Rough figures, taken from calculations and perturbed at random

compound & symmetry & system & theory & remark & result \\
\hline
hcp cobalt & P6$_3$/mmc & migration of the fluorine interstitial & approximate DFT-r2SCAN & - & E$_{mig}$ for 3D diffusion 0.31 eV \\
cuprite copper(I) oxide & Pn$\bar{3}$m & migration of the bromine interstitial, charge state +1 & approximate DFT-r2SCAN & The lowest form's or the saddle's largest moves, in the smaller cell and then in HSE06, add up to over 0.8 Å, so HSE06's value is less sure; At the lowest form the closed shell isn't the lowest electronic state; In r2SCAN, at the lowest form, the triplet lies only +0.01 eV from the closed shell before it relaxes, and no path was calculated in it & E$_{mig}$ for 3D diffusion 0.15 eV \\
fluorite-type calcium fluoride & Fm$\bar{3}$m & migration of the hydrogen interstitial, charge state -1 & approximate DFT-r2SCAN & - & E$_{mig}$ for 3D diffusion 0.23 eV \\
zinc-blende boron arsenide & F$\bar{4}$3m & vacancy-mediated lanthanum diffusion on the boron sublattice, charge state -3 & approximate DFT-r2SCAN & - & E$_{mig}$ for 3D diffusion 3.44 eV \\
β-gallium(III) oxide & C2/m & migration of the sulfur interstitial, charge state +2 & approximate DFT-r2SCAN & - & migration barrier height along [0 1 0] 0.52 eV \\
α-quartz silicon dioxide & P3$_2$21 & vacancy-mediated nitrogen diffusion on the oxygen sublattice, charge state -1 & approximate DFT-r2SCAN & At the highest saddle the closed shell isn't the lowest electronic state & migration barrier height along [0 0 1] 5.22 eV \\
corundum aluminum oxide & R$\bar{3}$c & migration of the magnesium interstitial, charge state +2 & approximate DFT-r2SCAN & - & E$_{mig}$ for 3D diffusion 2.73 eV \\
zinc-blende cadmium telluride & F$\bar{4}$3m & migration of the phosphorus interstitial, charge state -1 & approximate DFT-r2SCAN & In r2SCAN, at the highest saddle, a mostly filled level lies 0.28 eV above the host's conduction edge, so with that method's gap the defect may not hold this charge there & E$_{mig}$ for 3D diffusion 0.12 eV \\
bulk 2H-tungsten disulphide & P6$_3$/mmc & migration of the copper interstitial, charge state +1 & approximate DFT-r2SCAN & - & migration barrier in the (0 0 1) plane 0.21 eV \\
Au & Fm-3m & H migration by the interstitial mechanism, fcc & approximate DFT-r2SCAN & - & E$_{mig}$ for 3D diffusion 0.15 eV \\
WSe2 & P63/mmc & Fe migration by the interstitial mechanism, bulk 2H, charge 0, unpaired electrons: 2 & approximate DFT-r2SCAN & - & migration barrier in the (0 0 1) plane 0.88 eV \\
fcc elemental silver & Fm$\bar{3}$m & vacancy-mediated niobium diffusion on the silver sublattice & approximate DFT-r2SCAN & - & E$_{mig}$ for 3D diffusion 1.02 eV \\
fcc aluminum & Fm$\bar{3}$m & vacancy-mediated zirconium diffusion on the aluminum sublattice & approximate DFT-r2SCAN & - & E$_{mig}$ for 3D diffusion 1.4 eV \\
BN & F-43m & Cl migration by the interstitial mechanism, zinc-blende, charge +1 & approximate DFT-r2SCAN & - & E$_{mig}$ for 3D diffusion 2.71 eV \\
anatase titania & I4$_1$/amd & vacancy-mediated carbon diffusion on the oxygen sublattice, charge state 0 & approximate DFT-r2SCAN & - & migration barrier height along [0 1 0] 2.25 eV \\
Si & Fd-3m & In migration by the vacancy mechanism, diamond-cubic, on Si's site, paired with a vacancy of Si, charge 0, unpaired electrons: 1 & approximate DFT-r2SCAN & - & E$_{mig}$ for 3D diffusion 2.58 eV \\
zinc-blende ZnTe & F$\bar{4}$3m & vacancy-mediated phosphorus diffusion on the tellurium sublattice, charge state -1 & approximate DFT-HSE06 & - & E$_{mig}$ for 3D diffusion 3.11 eV \\
3C-silicon carbide & F$\bar{4}$3m & vacancy-mediated tellurium diffusion on the silicon sublattice, charge state 0 & approximate DFT-r2SCAN & r2SCAN's barrier changed by +0.47 eV from the smaller supercell to the larger, so it may not be converged in the cell's size; The program warned of excitonic_instability at the lowest form or on the highest hop, so an electronic state may not be the lowest; At the highest saddle the closed shell isn't the lowest electronic state & E$_{mig}$ for 3D diffusion 5.94 eV \\
zircon-type ZrSiO$_4$ & I4$_1$/amd & migration of the copper interstitial, charge state +1 & approximate DFT-r2SCAN & - & migration barrier height along [0 0 1] 0.3 eV \\
MgO & Fm-3m & As migration by the interstitial mechanism, rock-salt, charge +3 & approximate DFT-r2SCAN & - & E$_{mig}$ for 3D diffusion 2.21 eV \\
diamond-cubic germanium & Fd$\bar{3}$m & vacancy-mediated indium diffusion on the germanium sublattice, charge state -1 & approximate DFT-r2SCAN & At the lowest form or the saddle a carrier is only weakly bound, and spreads over much of the supercell & E$_{mig}$ for 3D diffusion 1.51 eV \\
SrTiO3 & I4/mcm & Ru migration by the interstitial mechanism, tetragonal, charge +4, unpaired electrons: 2 & approximate DFT-r2SCAN & The search reached its limit of time before it had tried every likely hop, so a lower path is likelier than usual; The test that the top is a first-order saddle didn't settle & E$_{mig}$ for 3D diffusion 0.66 eV \\
zircon-type hafnium orthosilicate & I4$_1$/amd & migration of the zirconium interstitial, charge state +4 & approximate DFT-r2SCAN & - & migration barrier height along [0 0 1] 1.32 eV \\
polar orthorhombic hafnia & Pca2$_1$ & migration of the chromium interstitial, charge state 0, unpaired electrons: 2 & approximate DFT-r2SCAN & If the spin changes on the way, to 4 unpaired electrons, the barrier in r2SCAN could be as low as 1.75 eV; If the spin changes on the way, to 4 unpaired electrons, the barrier in HSE06 could be as low as 1.60 eV & migration barrier height along [0 0 1] 2.57 eV \\